SiSrLaON glass (25.8 at.% Si, 6.6 at.% Sr, 4.4 at.% La, 60 at.% O and 3.2 at.% N) | ML-r2SCAN+rVV10 (remark: a learned potential made the glass) | gravimetric density: 3.38 g/cm3
yttrium silicon oxide glass (Si/(Y+Si) = 0.46) | ML-r2SCAN+rVV10 (remark: a learned potential made the glass) | gravimetric density: 4.06 g/cm3
Fe-B-Ta glass (14 at.% B and 10 at.% Ta, balance Fe) | ML-r2SCAN meta-GGA (remark: a learned potential made the glass) | gravimetric density: 8.92 g/cm3
amorphous As44Sn15Sb6Te35 | ML-r2SCAN+rVV10 (remark: a learned potential made the glass) | gravimetric density: 5.62 g/cm3
Ti-Al glass (41 at.% Al, balance Ti) | ML-r2SCAN meta-GGA (remark: a learned potential made the glass) | gravimetric density: 3.93 g/cm3
magnesium indium tin zirconium oxide glass (In/(Mg+In+Sn+Zr) = 0.26, Sn/(Mg+In+Sn+Zr) = 0.22, Zr/(Mg+In+Sn+Zr) = 0.1) | ML-r2SCAN+rVV10 (remark: a learned potential made the glass) | gravimetric density: 5.40 g/cm3
P-Se-Sb glass (34 at.% Se and 20 at.% Sb, balance P) | ML-r2SCAN+rVV10 (remark: a learned potential made the glass) | gravimetric density: 4.22 g/cm3
Se-As-Ga glass (32 at.% As and 18 at.% Ga, balance Se) | ML-r2SCAN+rVV10 (remark: a learned potential made the glass) | gravimetric density: 4.62 g/cm3
Se-Si-Zn-Sb glass (33 at.% Si, 14 at.% Zn and 7 at.% Sb, balance Se) | ML-r2SCAN+rVV10 (remark: a learned potential made the glass) | gravimetric density: 3.89 g/cm3
Si-Hf-O glass (cation ratio Si:Hf = 56:44) | ML-r2SCAN+rVV10 (remark: a learned potential made the glass) | gravimetric density: 5.08 g/cm3
amorphous In40Sn30Zn30 oxide | ML-r2SCAN+rVV10 (remark: a learned potential made the glass) | gravimetric density: 6.52 g/cm3
Fe-Al-B glass (41 at.% Al and 10 at.% B, balance Fe) | ML-r2SCAN meta-GGA (remark: a learned potential made the glass) | gravimetric density: 5.24 g/cm3
S-Te-Ag-In glass (31 at.% Te, 15 at.% Ag and 11 at.% In, balance S) | ML-r2SCAN+rVV10 (remark: a learned potential made the glass) | gravimetric density: 5.22 g/cm3
Sb-Mg-Si glass (37 at.% Mg and 4 at.% Si, balance Sb) | ML-r2SCAN+rVV10 (remark: a learned potential made the glass) | gravimetric density: 4.86 g/cm3
Se-As-In-Ge glass (30 at.% As, 11 at.% In and 6 at.% Ge, balance Se) | ML-r2SCAN+rVV10 (remark: a learned potential made the glass) | gravimetric density: 4.76 g/cm3
aluminum germanium oxide glass (Al$_{0.76}$Ge$_{0.24}$O$_{1.62}$) | ML-r2SCAN+rVV10 (remark: a learned potential made the glass) | gravimetric density: 3.65 g/cm3
niobium silicon oxide glass (Si/(Nb+Si) = 0.26) | ML-r2SCAN+rVV10 (remark: a learned potential made the glass) | gravimetric density: 3.63 g/cm3
tantalum germanium oxide glass (Ta$_{0.9}$Ge$_{0.1}$O$_{2.45}$) | ML-r2SCAN+rVV10 (remark: a learned potential made the glass) | gravimetric density: 7.16 g/cm3
Ni-B-W glass (25 at.% B and 19 at.% W, balance Ni) | ML-r2SCAN meta-GGA (remark: a learned potential made the glass) | gravimetric density: 11.31 g/cm3
Ca-B-Al glass (37 at.% B and 5 at.% Al, balance Ca) | ML-r2SCAN meta-GGA (remark: a learned potential made the glass) | gravimetric density: 2.05 g/cm3
amorphous Sn48In32Zn13Ga7 oxide | ML-r2SCAN+rVV10 (remark: a learned potential made the glass) | gravimetric density: 6.54 g/cm3
Zr-W-B-P glass (9 at.% W, 5 at.% B and 4 at.% P, balance Zr) | ML-r2SCAN meta-GGA (remark: a learned potential made the glass) | gravimetric density: 7.27 g/cm3
amorphous K56B44 oxynitride with 37% N | ML-r2SCAN+rVV10 (remark: a learned potential made the glass) | gravimetric density: 2.64 g/cm3
amorphous W67Al33 | ML-r2SCAN meta-GGA (remark: a learned potential made the glass) | gravimetric density: 13.96 g/cm3